Input parameters for TiCuS2: ML-estimated bandgap = 0.8 eV